compound	space group	system	functional	valence band maximum below the vacuum level [eV]
(103)-oriented triclinic CaZn4InSiS6 surface	P-1	-	ML-r2SCAN+rVV10	4.92
KNaLiTlF6	I-4m2	(102) surface	ML-r²SCAN	7.78
(100)-oriented tetragonal NaCdSb surface	P4/nmm	-	ML-r²SCAN	3.75
SrPdS	P213	(110) surface	ML-GGA-PBEsol	2.92
TlSCN	Pbcm	(120) surface	ML-r²SCAN	5.64
(010)-oriented orthorhombic Mg2SrTi2O7 surface	Fmm2	-	ML-r²SCAN	5.84
BiGeSe4	P-1	(01-1) surface	ML-r2SCAN+rVV10	5.62
(130)-oriented orthorhombic RbLu2CuSe4 surface	Cmcm	-	ML-r²SCAN	4.36
(11-23)-oriented rhombohedral Tl2SbAsO6 surface	R3	-	ML-r2SCAN+rVV10	5.98
Be2CdZn2Se5	Cmc21	(110) surface	ML-r2SCAN+rVV10	6.15
(11-1)-oriented monoclinic Bi21Mo5Cl9O42 surface	P2_1/c	-	ML-r2SCAN+U	6.21
KTl2NbS4	Pmn21	(010) surface	ML-r2SCAN+rVV10	5.49
(131)-oriented orthorhombic YBi2NpO8 surface	Cmmm	-	ML-GGA-PBEsol	5.87
(10-14)-oriented β-KBiSe2 surface	-	-	ML-r2SCAN+rVV10	4.80
(103)-oriented triclinic CaMg2Ti3Si3O15 surface	P-1	-	ML-r²SCAN	7.08
(010)-oriented triclinic LiYAg2F10 surface	P-1	-	ML-r²SCAN	9.29